Machine-learning estimates

| Formula | Space group | Theory | Shear modulus μ [GPa] |
|---|---|---|---|
| FeYAl2N4 | I-42m | ML-r2SCAN | 69 |
| La2Fe6SiSn4 | P4/mbm | ML-r2SCAN | 40.8 |